# Properties predicted by machine learning for materials that may not exist (not first-principles results)

ML-HSE06 hybrid DFT run on Cu2CdGeSeO3 [Cm, #8], H_i (remark: further charges may be stable) finished: transition level above valence band (+1/0) = 0.97 eV
ML-HSE06 hybrid DFT run on Te2SO7 [Pmn2_1, #31], Al_Te (remark: further charges may be stable) finished: transition level above valence band (+1/0) = 0.79 eV
ML-r2SCAN with HSE06 band edges run on Mg2SeS [P3m1, #156], Se_i (remark: further charges may be stable) finished: transition level above valence band (+1/0) = 0.79 eV
ML-r2SCAN+rVV10 with HSE06 band edges run on In2Se2S [I4_1md, #109], As_Se (remark: further charges may be stable) finished: transition level above valence band (+1/0) = 0.60 eV
ML-HSE06 hybrid DFT run on LiSbF6 [R-3], Cl on F's site (remark: further charges may be stable) finished: transition level above valence band (+1/0) = 2.02 eV
ML-HSE06 hybrid DFT run on Sr2ScGaS5 [Cmc21], Zr on Sc's site (remark: further charges may be stable) finished: transition level above valence band (+1/0) = 2.36 eV
ML-HSE06 hybrid DFT run on Ba4OI6 [P6_3mc, #186], V_I (remark: further charges may be stable) finished: transition level above valence band (+1/0) = 3.55 eV
ML-r2SCAN with HSE06 band edges run on Sr2GaSbO6 [Pm-3m], N on O's site (remark: further charges may be stable) finished: transition level above valence band (+1/0) = 1.30 eV
ML-r2SCAN+rVV10 with HSE06 band edges run on NaPrTe2 [Fd-3m, #227], Sr_Na (remark: further charges may be stable; 4f levels left out) finished: transition level above valence band (+1/0) = 1.57 eV
ML-HSE06 hybrid DFT run on Ca(SCN)2 [C2/c, #15], O_N (remark: further charges may be stable) finished: transition level above valence band (+1/0) = 2.42 eV
ML-HSE06 hybrid DFT run on YTaO4 [P2/c, #13], Cl_O (remark: further charges may be stable) finished: transition level above valence band (+1/0) = 4.69 eV
ML-r2SCAN with HSE06 band edges run on FeTaO4 [I4_1/a, #88], Zr_Fe (remark: further charges may be stable) finished: transition level above valence band (+1/0) = 3.42 eV
ML-r2SCAN with HSE06 band edges run on MgMoO4·H2O [P-1, #2], H_i (remark: further charges may be stable) finished: transition level above valence band (+1/0) = 4.16 eV
ML-r2SCAN with HSE06 band edges run on RhBiSe [P213], Se vacancy (remark: further charges may be stable) finished: transition level above valence band (+1/0) = 0.32 eV
ML-r2SCAN with HSE06 band edges run on NH4VBr3 [P63], H on N's site (remark: further charges may be stable) finished: transition level above valence band (+1/0) = 1.39 eV
ML-r2SCAN+rVV10 with HSE06 band edges run on MgCd3S4 [P-43m], In on Cd's site (remark: further charges may be stable) finished: transition level above valence band (+1/0) = 2.66 eV